# Neural-network predictions for materials that may not exist (not simulated directly)

RbTaH2Cl8 (P-1) by ML-DFT-HSE06 => E_form -1.33 eV atom⁻¹